README: all listed values are machine-learned estimates of what the stated method would give and should not be cited as calculations or measurements. Some random noise has been added.

Applied to the Co(0001)/N-ended MoN(11-20) (δ-MoN structure) boundary decorated with Cl at 2/3 monolayer coverage (remark: this method has passed no lab check, and failed one on pairs that react), estimated r2SCAN+rVV10 gives the interfacial work of separation as 1.3 J/m2.
Based on estimated r2SCAN, the interfacial work of separation (both surfaces relaxed, impurity retained by the one that binds it more strongly) for the Tl(0001)/rock salt-type TaC(001) interface after the addition of a sheet density of 3.0e14 N atoms per cm² (remark: not checked against measurements) is estimated at 0.7 J/m2.
Estimated r2SCAN+rVV10 predicts the work of adhesion (energy per area to part the interface into relaxed surfaces, leaving the impurity where the energy is lower) for Mo(110) in contact with HfO2(101) (tetragonal zirconia structure) across an interface containing Al at a dose of 5.9e14 cm^-2 (remark: this method failed a lab check: a work of adhesion's change between two substrates) to be 1.6 J/m².
In the case of an overlayer of Co(0001) on rutile-type TiO2(100) with O at a coverage of 0.13 ML at the buried interface (remark: this method failed a lab check: a work of adhesion's change between two substrates), the relaxed separation work (lower of the values for leaving the impurity on the film or on the substrate) from estimated r2SCAN+rVV10 is 1.0 J/m².
Modelling W(110) bonded to molybdenum disilicide-type WSi2(101) with 14.2 Mn atoms per square nanometre in between (remark: this method has passed no lab check, and failed one on pairs that react) with estimated r2SCAN+rVV10, one finds that the relaxed adhesion energy (work per area to split the interface, minimized over which surface keeps the impurity) is 5.2 J/m2.
As for Pd(111) on olivine-type BeAl2O4(100) with C impurities at 8.3e14 cm⁻² where the two meet (remark: not checked against measurements), the relaxed work of adhesion with estimated r2SCAN comes out at 0.6 J/m2.
We report the estimated r2SCAN+rVV10 impurity-modified work of separation for the NiAl(110)/WSi2(001) (molybdenum disilicide structure) stack with 1/2 ML of Al between the layers (remark: this method has passed no lab check, and failed one on pairs that react) as 3.1 J/m².
Entry for the Tl(0001)-on-B-ended TaB2(0001) (aluminium diboride structure) interface carrying 1.3e15 F atoms per square centimetre (remark: this method has passed no lab check, and failed one on pairs that react): estimated r2SCAN+rVV10 relaxed work of separation (cost per unit area of detaching the film, with the impurity on the more favourable face) = 0.3 J/m2.
The table lists the estimated r2SCAN+rVV10 relaxed separation energy per unit area for molybdenum disilicide-type MoSi2(001) covered first with Mg at a coverage of 1.22 ML and then with Pb(111) (remark: this method has passed no lab check, and failed one on pairs that react) as 1.65 J/m2.
Modelling an overlayer of TiN(001) on C49-type TiSi2(001) with B at a coverage of 0.35 ML at the buried interface (remark: not checked against measurements) with estimated r2SCAN, one finds that the separation energy per unit area (after relaxation, impurity kept on the side that minimizes the energy) is 1.7 J/m².
According to estimated r2SCAN+rVV10, the relaxed separation work for CuAu(101) on ZnF2(110) (rutile structure) with a sheet density of 8.1e14 P atoms per cm² between them (remark: this method failed a lab check: a work of adhesion's change between two substrates) equals about 0.67 J/m².
The work of separation after relaxation obtained with estimated r2SCAN+rVV10 for TiN(001) deposited over N at a coverage of 0.50 ML on molybdenum disilicide-type WSi2(001) (remark: this method has passed no lab check, and failed one on pairs that react) is 0.4 J/m2.
Estimated r2SCAN | the Co(0001)/rock salt-type TiC(110) stack with 11.4 atoms/nm² of Mn between the layers (remark: not checked against measurements) | relaxed separation energy per unit area | 4.6 J/m2
The estimated r2SCAN+rVV10 result for the relaxed separation work of CuZn(110) deposited over 3.2e14 atoms/cm² of B on Mg-ended KMgF3(001) (cubic perovskite structure) (remark: this method failed a lab check: a work of adhesion's change between two substrates) is 0.3 J/m².
[estimated r2SCAN] The relaxed film-substrate work of separation for CuAu(101) on rock salt-type TaN(110) with 8.6e14 F atoms per square centimetre where the two meet (remark: not checked against measurements) is about 0.0 J/m2.
